The following values are all machine-learning estimates of the named functional's results, rather than calculations or measurements. Some random noise has been added.

The pairing energy (neutral pair from neutral constituents, energy cost of separating the pair) that ML-predicted HSE assigns to the (Auᵢ + Bi_O) complex in α-tin(II) oxide (P4/nmm, tetragonal) is 0.3 eV.
Using ML-predicted r²SCAN, we find that the segregation energy (final minus initial energy as the dopant leaves the semiconductor interior for the best interface site) for substitutional Mg at the buried interface of YGa₂-covered SiGe(100) (remark: an idealized interface) is about -1.5 eV.
Result for a film of Os(0001) on Nb₂O₅(110) with 6.8 atoms/nm² of N at the interface (remark: not checked against measurements), ML-predicted r²SCAN level, relaxed work of separation: 0.5 J/m2.
For the S interstitial where TiAl₂ meets Si(100) (remark: an idealized interface), ML-predicted r²SCAN gives the segregation energy per dopant atom as -2.5 eV.
What does ML-predicted HSE give for the association energy (energy cost of separating the pair) for neutral pair from neutral constituents of the complex formed by a carbon interstitial and an indium substitutional on silicon in zinc-blende Si<sub>0.5</sub>Ge<sub>0.5</sub> (long-range-ordered alloy)? about 1.0 eV.
